Surrogate-model predictions

Pnma ZrPtGe(101) on Cmcm CsCuO(110); surrogate r²SCAN+rVV10 (remark: this method failed a lab check: work of separation); work of separation 0.64 J/m²
tetragonal Y₂BiO₂(101) deposited on orthorhombic ScSi(010); surrogate r²SCAN+rVV10; work of separation 1.69 J/m²
hexagonal Zr₅Si₃(101̄0) deposited on cubic RuSi(110); surrogate r²SCAN+rVV10 (remark: this method failed a lab check: work of separation); work of separation 4.17 J/m²
I4/mmm Ba2ZrO4(110) on I4122 CdAs2(110); surrogate r²SCAN+rVV10; work of separation 0.67 J/m²
cubic CuI(110) deposited on monoclinic Ta₂O₅(100); surrogate r²SCAN+rVV10; work of separation 0.23 J/m²
Pm-3m CoGa(110) on C2/c SrGa4O7(001); surrogate r²SCAN+rVV10 (remark: this method failed a lab check: work of separation); work of separation 1.38 J/m²
cubic LaSn₃(100) deposited on hexagonal YCu₅(101̄0); surrogate r²SCAN+rVV10; work of separation 2.34 J/m²
L12 Ni₃Si(100) deposited on orthorhombic PbBr₂(100); surrogate r²SCAN+rVV10 (remark: this method failed a lab check: work of separation); work of separation 1.14 J/m²